Approximate values from a learned model for materials that may not exist (not first-principles results).

When F-doped Cu at 700 K is calculated with ML-r2SCAN meta-GGA, the ΔG_seg (bulk → GB) is -0.9 eV.
When orthorhombic intermetallic LaMg6Ni6 (space group No. 71) is calculated with ML-r2SCAN meta-GGA, the free-carrier plasma frequency is 3.3 eV.
When the (1 1 4) surface of tetragonal intermetallic ZrCu2Ga5 (space group No. 139) is calculated with ML-RPBE, the O adsorption energy (RPBE) is -0.4 eV.
We ran ML-r2SCAN meta-GGA on orthorhombic Sr2Ru2GeN (space group No. 71) and found that its rigidity modulus is 39 GPa.
We ran ML-r2SCAN meta-GGA on tetragonal intermetallic Cr2MnNi9 (space group No. 123) and found that its rigidity modulus is 104 GPa.
When the junction between Ga0.125In0.875Sb and GaSb (substrate: InSb(001)) is calculated with ML-HSE06+SOC (remark: this method failed a lab check), the conduction band lineup (GaSb measured from In0.875Ga0.125Sb) is 0.0 eV.
When Ga6Se2SO15 (space group P-4m2) is calculated with ML-r2SCAN+rVV10, the hole effective mass mh* is 4 m_e.
When N migration by the vacancy mechanism in Sc3TlN (space group Pm-3m) (path: the easiest) is calculated with ML-r2SCAN on a learned potential's paths, the E_mig is 4.1 eV.
We ran ML-r2SCAN meta-GGA on a TiB contact on 6H-SiC (0001) and found that its interfacial energy γ is 1.7 J/m2.
We ran ML-r2SCAN meta-GGA on monoclinic Ac4Be3O9 (actinium beryllium oxide) (space group No. 4) and found that its hole effective mass mh* is 6 m_e.
We ran ML-r2SCAN meta-GGA on a-Fe0.47B0.44Si0.09 (remark: a learned potential made the glass) and found that its ΔEf is 0.0 eV/atom.
We ran ML-r2SCAN meta-GGA on orthorhombic RbPtInO4 (rubidium platinum indium oxide) (space group No. 74) and found that its hole effective mass mh* is 2.3 m_e.
When NbRe3Ni2 (space group P-6m2) is calculated with ML-r2SCAN meta-GGA, the E_form is 0.0 eV/atom.
We ran ML-r2SCAN+rVV10 on rock salt-structured VN (110) covered by Ti (0001) (remark: this method failed a lab check) and found that its interface separation energy is 5.1 J/m2.
When the point defect V_In in monoclinic RaNa10In2Cl4O7 (space group No. 14) is calculated with ML-r2SCAN with HSE06 band edges (remark: further charges may be stable), the (1+/0) CTL above the VBM is 1.1 eV.
When monoclinic CaGeTe2 (space group No. 6) is calculated with ML-r2SCAN+rVV10 (remark: without LO-TO splitting), the highest optical phonon frequency at Γ is 197 cm^-1.
When orthorhombic boron subarsenide (B6As) (space group No. 64) is calculated with ML-r2SCAN+rVV10, the hole effective mass mh* is 0.8 m_e.
We ran ML-r2SCAN meta-GGA on orthorhombic Mg2Ga2O5 (magnesium gallium oxide) (space group No. 55) and found that its estimated bandgap energy is 3.4 eV.
We ran ML-r2SCAN meta-GGA on triclinic calcium pyroborate (Ca2B2O5) (space group No. 2) and found that its conduction-band effective mass is 0.6 m_e.
We ran ML-r2SCAN meta-GGA on Ca3Ag2Ge (space group P-3m1) and found that its orientation-averaged linear expansion coefficient α(300 K) is 20 ppm/K.
When amorphous Si44Sr33Y23 oxide is calculated with ML-r2SCAN meta-GGA (remark: a learned potential made the glass), the formation energy E_f is -3.3 eV/atom.
We ran ML-r2SCAN meta-GGA on the (0 0 1) surface of monoclinic CaMgSb2F12 (space group No. 4) and found that its surface energy σ is 0.2 J/m2.
When the (0 1 0) surface of monoclinic La2ScRhO6 (lanthanum scandium rhodium oxide) (space group No. 14) is calculated with ML-r2SCAN meta-GGA, the ionization potential (IP) is 4.8 eV.
We ran ML-r2SCAN meta-GGA on cubic intermetallic Mg3Ni2Zn (space group No. 227) and found that its E_form is -0.2 eV/atom.